Estimated by a model fitted to DFT

With ML-estimated r²SCAN, we obtain for Mn migration by the vacancy mechanism in SiC (space group F-43m) (3C, on Si's site, paired with a vacancy of Si, charge -2) a migration barrier of 3.75 eV.